ML estimates for materials that may not exist (not simulated directly):

Q: What does ML-DFT-r2SCAN give for crystalline AuO on amorphous ZrO2 with 4.5 O/nm² between them (remark: a learned potential made the glass)?
A: The unrelaxed W_sep is 2.60 J/m².

Task: estimate the ML-DFT-r2SCAN result for crystalline Ni3Ir on amorphous Al2O3 with 7 O/nm² between them (remark: a learned potential made the glass).
Answer: unrelaxed W_sep 1.61 J/m²

Task: estimate the ML-DFT-r2SCAN result for a CoW/amorphous HfO₂ stack, with 2 interfacial O atoms per nm² (remark: a learned potential made the glass).
Answer: unrelaxed W_sep 2.89 J/m²

Q: What does ML-DFT-r2SCAN give for crystalline Mo3Ti on amorphous HfO2 (remark: a learned potential made the glass)?
A: The unrelaxed W_sep is 2.92 J/m².